Properties predicted by machine learning for real and hypothetical materials (not simulated directly)

| compound | symmetry | method | highest phonon frequency [cm-1] |
|---|---|---|---|
| TaNiP | F-43m | ML-r²SCAN | 392 |
| nickel molybdate (NiMoO4) | Imma | ML-r2SCAN+U | 988 |
| NiMo2O5 | C222_1 | ML-r2SCAN+U | 775 |
| LaCd2Ni | Cmcm | ML-r²SCAN | 173 |
| Sc2WO6 | P2_12_12_1 | ML-r²SCAN | 880 |
| Tb2OSe2 | P2_1/c | ML-r²SCAN | 502 |
| O14H14Na2I2N4 | P-1 | ML-r2SCAN+rVV10 | 3709 |
| YScO2Te | P2_1/m | ML-r²SCAN | 609 |